Approximate values from a learned model for known or invented materials (not simulated directly).

[ML-r2SCAN with HSE06 band edges] As2W3O12 (Pbcn), Sn on As's site, in the growth that favours it most (remark: further charges may be stable): formation energy with Fermi level in mid gap = 1.45 eV
[ML-r2SCAN with HSE06 band edges] BiSb₃Te₆ (Cm, No. 8), Bi_{Sb} center, at the chemical potential limit most favorable to the defect (remark: further charges may be stable): formation energy with Fermi level in mid gap = 0.01 eV
[ML-r2SCAN with HSE06 band edges] GeAl₂Te₄ (Fd3̄m, No. 227), V_{Te} center, at the chemical potential limit most favorable to the defect (remark: further charges may be stable): formation energy with Fermi level in mid gap = 2.07 eV
[ML-r2SCAN with HSE06 band edges] alumina (Pna2₁, No. 33), Fe_{Al} center, at the chemical potential limit most favorable to the defect (remark: further charges may be stable): formation energy with Fermi level in mid gap = 0.41 eV
[ML-r2SCAN with HSE06 band edges] CsPSe (Pnma, No. 62), V_{P} center, at the chemical potential limit most favorable to the defect (remark: further charges may be stable): formation energy with Fermi level in mid gap = 1.05 eV
[ML-r2SCAN with HSE06 band edges] AgAlSeS (Cc), I on Se's site, in the growth that favours it most (remark: further charges may be stable): formation energy with Fermi level in mid gap = 1.42 eV
[ML-r2SCAN with HSE06 band edges] BiSeO₄ (C2, No. 5), V_{Se} center, at the chemical potential limit most favorable to the defect (remark: further charges may be stable): formation energy with Fermi level in mid gap = 3.76 eV
[ML-r2SCAN with HSE06 band edges] bismuth zinc zirconium oxide Bi₂ZnZrO₆ (R3, No. 146), Nb_{Zr} center, at the chemical potential limit most favorable to the defect (remark: further charges may be stable): formation energy with Fermi level in mid gap = 0.18 eV